FeRh3 (I4/mmm, No. 139), neutral iron vacancy (V_Fe), Fe-rich conditions; ML-r²SCAN; E_f 2.27 eV